Values estimated by a neural network for known or invented materials (not calculations).

Compound; Method; Remark; φBn [eV]
NbRh/CdSe (0001) metal-semiconductor junction; ML-r2SCAN with HSE06 band edges; this method failed a lab check; -0.34
CaPb3 on Ga2AsSb(001); ML-r2SCAN with HSE06 band edges; this method failed a lab check; -0.09
V/diamond (001) metal-semiconductor junction; ML-r2SCAN with HSE06 band edges; this method failed a lab check; 3.78
TiNiGa on Ge(110); ML-r2SCAN with HSE06 band edges; this method failed a lab check; 0.44
PtBi2 on SiGe(001); ML-r2SCAN with HSE06 band edges; this method failed a lab check; 0.81
Pd2B/InAs (001) metal-semiconductor junction; ML-r2SCAN with HSE06 band edges; this method failed a lab check; -0.34
YGa/Ge (110) metal-semiconductor junction; ML-r2SCAN with HSE06 band edges; this method failed a lab check; 0.52
YAg/InP (001) metal-semiconductor junction; ML-r2SCAN with HSE06 band edges; this method failed a lab check; 0.01
Mo3Ga on α-Ga2O3(0001); ML-r2SCAN with HSE06 band edges; this method failed a lab check; 0.92
LaH2 on AlGaSb2(110); ML-r2SCAN with HSE06 band edges; this method failed a lab check; 0.23
Pd/GaN (0001) metal-semiconductor junction; ML-r2SCAN with HSE06 band edges; this method failed a lab check; 1.47
PtAl2/diamond (001) metal-semiconductor junction; ML-r2SCAN with HSE06 band edges; this method failed a lab check; 4.70